In place of calculations or measurements, all entries below give a machine-learned model's estimate of what the named method would yield. Some random noise has been added.

Our ML-estimated HSE06 hybrid DFT estimate of the binding energy (cost of moving the two defects far apart, all species neutral) for single-layer MoS2 containing tellurium at a site normally held by S and aluminum at a site normally held by Mo as nearest neighbours is about 0.1 eV.
For a system consisting of a nearest-neighbor Cl_P–Hf_Ga pair in gallium(III) phosphide, the ML-estimated HSE06 hybrid DFT pair binding energy for neutral pair from neutral constituents (energy released on pairing) is about 0.4 eV.
For a single zinc atom replacing Ge at an interface site in the Cu/Ge(110) stack (remark: an idealized interface), ML-estimated r2SCAN meta-GGA gives the segregation energy per dopant atom as -0.96 eV.
Note that the ML-estimated HSE06 hybrid DFT E_bind for neutral defects (isolated defects minus complex) for a nearest-neighbor Co_{i}–Be_{Zn} pair in B4 ZnO is 1.00 eV.
Property: interstitial binding energy (relative to the existing neutral cluster and a distant neutral interstitial, positive if bound); system: the complex formed when an interstitial vanadium atom joins a vacancy decorated with one N on adjacent substitutional sites in diamond-cubic germanium; ML-estimated HSE06 hybrid DFT value: 4.76 eV.
When the Sn(Zr)–Ga(Si) pair in zirconium silicate (I4₁/amd) is treated with ML-estimated HSE06 hybrid DFT, the binding energy (positive if they attract) (between neutral defects) is 0.63 eV.
For reference, the ML-estimated HSE06 hybrid DFT binding energy (positive if they attract) (between neutral defects) for a complex of a substitutional vanadium atom and molybdenum at an interstitial site in Si-I is 1.7 eV.
